Estimated by a model fitted to DFT

Calculations on the S_{O}–Zr_{Al} complex in alpha-Al2O3 (R-3c) with estimated HSE (remark: shallow levels aren't counted) yield a trap level Et − Ev (0/-1) of 7.09 eV.